Surrogate-model predictions for possibly hypothetical materials (not simulated directly)

Calculations on Si4CF12 (space group I23, #197) with ML-r²SCAN (remark: without LO-TO splitting) yield an ω_max(Γ) of 1181 cm⁻¹.
Calculations on amorphous Si71Hf29 oxynitride with 59% N with ML-r2SCAN+rVV10 (remark: a learned potential made the glass) yield a Young's modulus E of 162 GPa.
With ML-r²SCAN, we obtain for 57.6P2O5·30.5TiO2·11.9Al2O3 glass (remark: a learned potential made the glass) a static k value of 6.75.
With ML-r²SCAN, we obtain for ZnGeSbAs (space group Cc, #9) a lattice contribution to the thermal conductivity at 300 K (directional average, single isotope per element, r2SCAN + BTE) of 13.8 W m-1 K-1.
Calculations on SnSr3P3 (space group R3m, #160) (calculated at 300 K) with ML-r2SCAN+rVV10 yield a κ_lat without phonon-isotope scattering of 1.66 W m-1 K-1.
Calculations on Sn6PdRu (space group C2/m, #12) with ML-r²SCAN yield a Drude plasma energy ħΩ_p of 2.98 eV.
With ML-r²SCAN, we obtain for amorphous SiO2/HfO2 with an oxide layer of 50% Pr and 50% Ta (remark: a learned potential made the glass; this method failed a lab check; the HfO2 is largely crystalline) a threshold-voltage change (ΔVTH) of -0.326 V.
With ML-r²SCAN, we obtain for Al2Co3Cu2 (space group C2/m, #12) a Drude plasma energy ħΩ_p of 4.64 eV.
With ML-r2SCAN with HSE06 band edges, we obtain for a film of PtSn4 on GaN(10-10) (remark: this method failed a lab check) an Ec − EF at the interface of 1.08 eV.
With ML-r2SCAN with HSE06 band edges, we obtain for H in an interstitial position (H_i) in zinc metagermanate (space group R3c, #161) (remark: further charges may be stable) a (0/+) CTL above the VBM of 3.65 eV.
Calculations on Si0.67Al0.33O0.581N0.836 glass with ML-r2SCAN+rVV10 (remark: a learned potential made the glass) yield an E_form of -1.86 eV per atom.
With ML-r²SCAN, we obtain for Y9AlV2B6W (space group P1, #1) a Drude plasma energy ħΩ_p of 1.51 eV.
Calculations on a (110)-oriented YRbCsFrH5F surface (space group I4mm, #107) with ML-r²SCAN yield an ionisation energy of 3.94 eV.
With ML-r2SCAN+rVV10, we obtain for ordered Sr0.5Ca0.5S (space group P4/mmm, #123) a formation energy of -2.47 eV per atom.
Calculations on C at the Si position (C_Si) in silicon nitride (space group P63/m, #176) (optimal growth conditions for forming the defect) with ML-r2SCAN with HSE06 band edges (remark: further charges may be stable) yield a formation energy ΔEf with the Fermi level at the center of the bandgap of 4.07 eV.
With ML-r²SCAN, we obtain for Tb3CuGeSe7 (space group P63) (at 300 K) a κ_lat without phonon-isotope scattering of 1.19 W m-1 K-1.